ML estimates (not simulated directly)

According to ML-r2SCAN+rVV10 with HSE06 band edges, a Ni(110)/ZnSb(100) stack (remark: this method failed a lab check) has an n-type Schottky barrier height of 0.6 eV.